Estimates, from a fitted model

Columns: ML-estimated highest phonon frequency [meV]; ML-estimated bulk modulus B [GPa]; ML-estimated enthalpy of formation from the elements [eV/atom]; ML-estimated volume per atom [Å³]; ML-estimated Debye temperature [K]
vanadium gallium sulfide VGa2S4 = 55.4 44.3 -1.00 19.95 290
CsNa7Si2O8 (C2/m) = 117 57 -2.41 13.85 424
zirconium hafnium silicide Zr0.08Hf0.92Si = 52.7 155 -0.87 17.08 423
BaTbBrO2 = 66.1 69 -3.34 21.1 267
IrGe7 = 32.7 99 -0.11 18.47 303
CaReH9 = 259 29.4 -0.20 9.06 371
Zn(SN)2 = 188 32.2 0.15 17.76 293
TbH3 = 189 85 -0.63 9.78 430
lanthanum magnesium zirconium oxide La2MgZrO6 = 87.4 141 -3.68 13.12 474
Si0.99Ge0.01 = 64.5 95 -0.07 20.1 621
lithium silver oxide Li1.98Ag0.02O = 68.2 78 -2.01 8.33 895
vanadium phosphide V2P3 = 57.3 154 -0.68 13.80 628
europium nickel oxide Eu2Ni3O6 = 74.0 157 -2.24 11.59 396
potassium neodymium oxide KNdO2 = 53.2 76 -2.93 17.65 370
LaMg2P4N9 = 150 143 -1.05 11.61 663
potassium magnesium palladium iodide K6Mg2Pd3I22 = 29.8 13.7 -0.88 38.6 110